Estimated by a model fitted to DFT

formula & method & interface separation energy [J/m²] \\
\hline
P4/mmm TiAl(101) on P6222 TaGe2(10-11) & ML-estimated r²SCAN+rVV10 & 3.1 \\